# Values estimated by a neural network for known or invented materials

crystal, symmetry, theory, cohesive energy [eV/atom]
Hf4SiW5, C2/m, ML-r²SCAN, 7.19